Approximate values from a learned model for known or invented materials (not simulated directly):

ML-r2SCAN+rVV10 run on glassy Al-Hf-P-O-N (cation ratio Al:Hf:P = 63:24:13, N/(N+O) = 0.17) (remark: a learned potential made the glass) finished: cation coordination number (mean) = 4.80
ML-r2SCAN+rVV10 run on glassy SiBiOx (Si:Bi = 72:28) (remark: a learned potential made the glass) finished: cation coordination number (mean) = 4.20
ML-r2SCAN+rVV10 run on amorphous Sn39In33Ni28 oxide (remark: a learned potential made the glass) finished: cation coordination number (mean) = 5.56
ML-r2SCAN+rVV10 run on glassy HfLaAlOx (Hf:La:Al = 42:36:22) (remark: a learned potential made the glass) finished: cation coordination number (mean) = 6.13
ML-r2SCAN+rVV10 run on glassy TaSiZrOx (Ta:Si:Zr = 42:33:25) (remark: a learned potential made the glass) finished: cation coordination number (mean) = 5.15
ML-r2SCAN+rVV10 run on glassy SiZrYOx (Si:Zr:Y = 73:19:8) (remark: a learned potential made the glass) finished: cation coordination number (mean) = 4.45
ML-r2SCAN+rVV10 run on amorphous Ti49Al32Te19 oxide (remark: a learned potential made the glass) finished: cation coordination number (mean) = 4.96
ML-r2SCAN+rVV10 run on amorphous Fe90Lu10 oxynitride with 82% N (remark: a learned potential made the glass) finished: cation coordination number (mean) = 4.80